Estimates for ideal, clean interfaces

Crystal, Theory, Remark, Work of separation [J/m²]
TiH2 (101)/Nb2Se9 (010) stack, surrogate r²SCAN+rVV10, this method failed a lab check: work of separation, 1.03
Sc3InN (111)/Na2S (111) stack, surrogate r²SCAN+rVV10, this method failed a lab check: work of separation, 0.83
P63/mmc Be(10-11) on Fd-3m Ge(111), surrogate r²SCAN+rVV10, this method failed a lab check: work of separation, 2.01
Nb5Se4 (110)/LaVO4 (010) stack, surrogate r²SCAN+rVV10, this method failed a lab check: work of separation, 1
Nb3Pt (110)/K2PtCl4 (001) stack, surrogate r²SCAN+rVV10, this method failed a lab check: work of separation, 1.7
La2Si2O7 (011)/NaMgF3 (010) stack, surrogate r²SCAN+rVV10, -, 1.01
P21/m TaS3(10-2) on Fm-3m Co(111), surrogate r²SCAN+rVV10, -, 1.75
Hf3Te2 (001)/CaTiO3 (001) stack, surrogate r²SCAN+rVV10, this method failed a lab check: work of separation, 0.37
Be (10-11)/MgSiAs2 (001) stack, surrogate r²SCAN+rVV10, this method failed a lab check: work of separation, 1.71
GaAs (110)/InOF (100) stack, surrogate r²SCAN+rVV10, -, 1.07
Mo3Te4 (10-11)/HoHg (110) stack, surrogate r²SCAN+rVV10, -, 1.72
ErMg (100)/TiAlN2 (110) [rock salt (100)] stack, surrogate r²SCAN+rVV10, -, 2.06
WSi2 (101)/Nb2GaC (0001) stack, surrogate r²SCAN+rVV10, -, 4.67
Cmcm VB(001) on P-3m1 AgScSe2(10-12), surrogate r²SCAN+rVV10, this method failed a lab check: work of separation, 2.07
TaNi3 (001)/monoclinic MoO2 (100) stack, surrogate r²SCAN+rVV10, -, 2.2
Fm-3m HfN(100) on Pm-3m AuZn(111), surrogate r²SCAN+rVV10, -, 2.05
TaN (10-10) (P-6m2)/CdBr2 (0001) [4H polytype] stack, surrogate r²SCAN+rVV10, this method failed a lab check: work of separation, 0.22
Pt (110)/NiMnSb (110) stack, surrogate r²SCAN+rVV10, -, 3.86
CaZnF4 (001)/Ca2ZnN2 (001) stack, surrogate r²SCAN+rVV10, -, 0.9
Hf3Ge2 (100)/Ca2Ta2O7 (100) stack, surrogate r²SCAN+rVV10, this method failed a lab check: work of separation, 1.85
Rh (111)/NbPd3 (101) stack, surrogate r²SCAN+rVV10, -, 5.43
KSnAs (10-10)/SrS (100) stack, surrogate r²SCAN+rVV10, -, 0.51
TiAl(101) on Ni2B(112) (CuAl2 structure), surrogate r²SCAN+rVV10, "this method has passed no lab check, and failed one on pairs that react", 4.41
RuAl (100)/Bi2Ru2O7 (111) stack, surrogate r²SCAN+rVV10, -, 3.19